Surrogate-model predictions (not calculations):

According to ML-r2SCAN meta-GGA, CaV3 in Cmcm has a plasma frequency of 2.3 eV.

At the ML-r2SCAN meta-GGA level, Nb6NiSn2 in I-4m2 shows a plasma frequency of 2.3 eV.